Estimated by a model fitted to DFT

With ML-estimated r2SCAN+rVV10, we obtain for α-Pt2Si (101)/hexagonal Pt2Ge (10-10) an ideal work of separation (W_sep) of 2.95 J m-2.

Calculations on F-43m GaSb(100) on Pm-3m BaSnO3(110) with ML-estimated r2SCAN+rVV10 yield an ideal work of separation (W_sep) of 1.17 J m-2.

Calculations on tetragonal Co2B (110)/tetragonal Ni2B (110) with ML-estimated r2SCAN+rVV10 yield an ideal work of separation (W_sep) of 6.65 J m-2.

Calculations on P-3m1 PtTe2(0001) on Pnma BaH2(001) with ML-estimated r2SCAN+rVV10 (remark: this method failed a lab check: work of separation) yield an ideal work of separation (W_sep) of 0.51 J m-2.